Estimated by a model fitted to DFT

When a complex of Sr on the Ca site and a V_Ca vacancy in alpha-CaF2 is calculated with ML-predicted HSE06 (remark: shallow levels aren't counted), the 0/-1 ionization level above the VBM is 1.84 eV. When a nearest-neighbor pair of Na replacing a Zr atom and Be at a Zr site in Hf0.5Zr0.5O2 in hafnia's polar orthorhombic form, with Hf and Zr in alternate (001) planes is calculated with ML-predicted HSE06 (remark: shallow levels aren't counted), the ε(-1/-2) referenced to the valence band edge is 1.59 eV.